Neural-network predictions for materials that may not exist (not calculations).

ML-r²SCAN run on Ca2Pd3In4Ge in P-4m2 finished: rms Fermi velocity ⟨v_F²⟩^(1/2) = 6.68 ×10⁵ m/s
ML-r²SCAN with spin–orbit coupling run on Sn3(CeF4)F5 in P21/c finished: k-linear conduction-band spin-splitting coefficient = 0.0000 eV Å
ML-r²SCAN run on Ca6NbVGa3Co9 in P-3m1 finished: Im ε_inter at ħω = 0.5 eV = 49
ML-r²SCAN run on NaMg7Fe4H24 in P-43m finished: maximum on-site magnetic moment = 0.55 μB
ML-r²SCAN+rVV10 run on Cs2RaS2 in R-3m finished: m* of holes parallel to the (001) plane = 2.14 mₑ
ML-r²SCAN run on melilite-type Sr2Al2SiO7 finished: elastic constant C33 = 173 GPa
ML-r²SCAN run on NpRh4Zn3 in P4/mmm finished: reflectivity for light of wavelength 450 nm = 52.8 %
ML-r²SCAN shifted to the HSE06 gap run on Ag3TaSe4 in I-43m finished: predicted E_onset − Eg = 0.402 eV